# Learned estimates of DFT results for known or invented materials (not first-principles results)

Calculations on orthorhombic lanthanum antimonide LaSb₃(001) surface in No. 62 with ML-DFT (r2SCAN) yield a surface energy per unit area of 0.54 J/m². Calculations on the point defect V_Se in monoclinic Mg₅SeS₄ in No. 12 with ML-r2SCAN+rVV10 with HSE06 band edges (remark: further charges may be stable) yield a trap level Et − Ev (0/-1) of 3.44 eV. With ML-r2SCAN+rVV10, we obtain for glassy Al₀.₆₆Lu₀.₂₂La₀.₁₂O₁.₅ (remark: a learned potential made the glass) a density ρ of 5.11 g/cc. Calculations on H in Ir at 800 K with ML-DFT (r2SCAN) yield a segregation free energy at grain boundaries (ΔF_seg) of -0.54 eV.